Machine-learning estimates, not calculations

Q: What does ML-HSE06 give for Li on Hf's site next to interstitial N in monoclinic HfO2?
A: The binding energy (positive if they attract) (Li_Hf(-3) + N_i(-3) → Li_Hf–N_i(-6)) is -1.32 eV.

Q: What does ML-HSE06 give for a vacancy on the Zr sublattice and Al on the Zr sublattice side by side in monoclinic ZrO2 [P21/c]?
A: The energy gain upon Al_Zr(0) + v_Zr(0) → Al_Zr–v_Zr(0) is 1.09 eV.

Task: estimate the ML-HSE06 result for an extra C atom between lattice sites next to the Se-on-O substitution in sapphire (Al2O3).
Answer: energy lowering upon pairing, Se_O(0) + C_i(+4) → Se_O–C_i(+4) 1.18 eV

Task: estimate the ML-estimated r2SCAN result for the +3 state of In on interstitial sites in SiC (3C).
Answer: long-range migration barrier 3.01 eV